Cs3RbTe2 (P-4m2)
functional: ML-r2SCAN with spin–orbit coupling
energy separation of the spin-split valence bands: 0.03 meV

Na5CdO4H2 (Pnma)
functional: ML-r2SCAN with spin–orbit coupling
energy separation of the spin-split valence bands: 0.00 meV

SbOF3 (P1)
functional: ML-r2SCAN with spin–orbit coupling
energy separation of the spin-split valence bands: 1.24 meV

Ga3InN4 (P63mc)
functional: ML-r2SCAN with spin–orbit coupling
energy separation of the spin-split valence bands: 0.04 meV

AcYNa2F8 (I-4m2)
functional: ML-r2SCAN with spin–orbit coupling
energy separation of the spin-split valence bands: 0.89 meV

AgTh4NaK3Cs3O12 (P-1)
functional: ML-r2SCAN with spin–orbit coupling
energy separation of the spin-split valence bands: 0.00 meV

HfZrP2F2 (P3c1)
functional: ML-r2SCAN with spin–orbit coupling
energy separation of the spin-split valence bands: 0.41 meV

V2ClO4F (C2/c)
functional: ML-r2SCAN with spin–orbit coupling
energy separation of the spin-split valence bands: 0.00 meV

NaKSeO3 (P-3m1)
functional: ML-r2SCAN with spin–orbit coupling
energy separation of the spin-split valence bands: 0.00 meV

C5H3AgN6 (P21/c)
functional: ML-r2SCAN with spin–orbit coupling
energy separation of the spin-split valence bands: 0.00 meV

LiMgBO3 (P21/c)
functional: ML-r2SCAN with spin–orbit coupling
energy separation of the spin-split valence bands: 0.00 meV

SnSr3O5 (Imma)
functional: ML-r2SCAN with spin–orbit coupling
energy separation of the spin-split valence bands: 0.00 meV